formula & symmetry & functional & result \\
\hline
Ag2SiTe2S & Cmc2_1 & ML-r²SCAN+rVV10 and r²SCAN & max. longitudinal piezo voltage constant g 48 mV m/N \\
NbCr2Ni9 & P4/mmm & ML-PBEsol & magnetic moment 0.402 μ_B/atom \\
BaHfF6 (barium hexafluorohafnate) & Cmme & ML-r²SCAN & ΔE to next CB 0.01 eV \\
C16H16ZnN6O8 & P-1 & ML-r²SCAN+rVV10 & predicted volume deformation potential of the minimum direct band gap 0.85 eV \\
Fe3Zn & Cmmm & ML-r²SCAN & lowest plasma frequency ω_p 5.41 eV \\
Tl4In2MoPd2 & I4/mmm & ML-r²SCAN & spin polarization of the current 5 % \\
BiCrO4 & Pnc2 & ML-r²SCAN+U shifted to the HSE06 gap & index of refraction along c at a wavelength of 589 nm 2.96 \\
Ti9Ga14Ni4Rh6 & Pmmn & ML-r²SCAN & intensity reflection coefficient at 450 nm 50.1 % \\
Sm10H11CdAsO8 & P-1 & ML-r²SCAN+rVV10 & electron effective mass m_n* (density of states) 2.19 m_0 \\
C8H18Cl2Cu2Se2 & P2_1/c & ML-r²SCAN+rVV10 & ΔE to next CB 0.01 eV \\
Cd(NH2)Cl & Pmma & ML-r²SCAN+rVV10 & phonon free energy at 50 K 158.5 meV atom⁻¹ \\
Ca4Mn3P4Pt & I4_1md & ML-r²SCAN & mass-specific isochoric heat capacity at 298 K 0.431 J/g·K \\